film of VIr3(100) on WSi2(101) | ML-r2SCAN+rVV10 (remark: this method failed a lab check) | work of separation 5.02 J/m²
film of RuO2(100) on Ag2ZnSiO4(010) | ML-r2SCAN+rVV10 (remark: this method failed a lab check) | work of separation 1.14 J/m²
film of MoB(001) on RhF3(01-12) | ML-r2SCAN+rVV10 (remark: this method failed a lab check) | work of separation 1.91 J/m²
film of NdN(100) on MgS(100) | ML-r2SCAN+rVV10 (remark: this method failed a lab check) | work of separation 0.73 J/m²
film of Ba4Sb2O(101) on ThOS(001) | ML-r2SCAN+rVV10 (remark: this method failed a lab check) | work of separation 0.59 J/m²
film of Ir(111) on monoclinic Ga2O3(100) | ML-r2SCAN+rVV10 (remark: this method failed a lab check) | work of separation 1.16 J/m²
film of InSb(110) on NbB(010), coincidence cell 3 | ML-r2SCAN+rVV10 (remark: this method failed a lab check) | work of separation 2.69 J/m²
film of Ba3GeO(010) on NaHoS2(10-14), coincidence cell 2 | ML-r2SCAN+rVV10 (remark: this method failed a lab check) | work of separation 0.79 J/m²